orthorhombic Sr₂MoO₄ (100) (space group Pbca), from the bulk band edges
functional: ML-r²SCAN+U
ionization potential: 3.73 eV

Fm-3m NaCl(100) on P-4m2 AlGaAs2(112) [zincblende (110)]
functional: ML-r²SCAN+rVV10 with HSE06 band edges
valence offset (film less substrate): -3.55 eV

rhombohedral BaNiIn₂ (0001) (space group R3̄m)
functional: ML-DFT-r2SCAN
work function: 1.84 eV

orthorhombic Mg₃V₈Fe₈O₃₀ (space group Amm2)
functional: ML-r²SCAN+U
remark: without LO-TO splitting
top optical phonon: 851 cm⁻¹

monoclinic Hg₂Ge₂AsP₃ (space group C2), Sb_Ge
functional: ML-DFT-HSE06
remark: further charges may be stable
transition level above valence band (+1/0): 0.50 eV

Fm-3m LiCl(100) on Pmc21 AlGaN2(010) [wurtzite (10-10)], fit 2
functional: ML-r²SCAN+rVV10
remark: this method failed a lab check
work of separation: 0.69 J/m²

monoclinic Mg₃Be₂Sb₃F (space group P2₁/m)
functional: ML-DFT-HSE06
electronic permittivity: 10.1

NiSb/H-terminated diamond(100) metal-semiconductor junction
functional: ML-r²SCAN with HSE06 band edges
remark: this method failed a lab check
electron barrier: 4.91 eV

amorphous B₆₂Nb₃₈ (mass density 2.685 g cm⁻³)
functional: ML-DFT-r2SCAN
remark: a learned potential made the glass
static dielectric constant: 17.3

SrZr₀.₂₅Hf₀.₇₅O₃/PbZrO₃ heterojunction on a (001) La₀.₅Y₀.₅Sc₀.₇₅Lu₀.₂₅O₃ substrate
functional: an ML model of a dielectric-dependent hybrid + SOC
remark: this method failed a lab check
hole barrier from the first layer into the second: -1.28 eV

triclinic Ba₃Mg₄HgSe₂S₆ (space group P1)
functional: ML-DFT-HSE06
estimated band gap: 2.99 eV

Ge(SO3)2 (space group P21/c), Al on Ge's site, in the growth that favours it most
functional: ML-r²SCAN with HSE06 band edges
remark: further charges may be stable
formation energy with Fermi level in mid gap: 0.81 eV

body-centered cubic Ru, isolated Pd solute atom
functional: ML-DFT-r2SCAN
heat of solution from its element: 0.62 eV

BaZrO₃/Sr₀.₅Ca₀.₅Zr₀.₇₅Ti₀.₂₅O₃ heterojunction on a (001) BaZrO₃ substrate
functional: an ML model of a dielectric-dependent hybrid + SOC
remark: this method failed a lab check
hole barrier from the first layer into the second: -0.06 eV

rhombohedral YBi₃Ge₃Te₃S₉ (space group R3c), temperature: 300
functional: ML-DFT-r2SCAN
mean lattice thermal conductivity with one isotope of each element at 300 K by the Boltzmann equation in r2SCAN: 0.48 W/(m K)

amorphous As₁₄Ge₂₈S₄₁Te₁₇
functional: ML-r²SCAN with HSE06's shift
remark: a learned potential made the glass; this method failed a lab check
estimated Tauc gap: 1.17 eV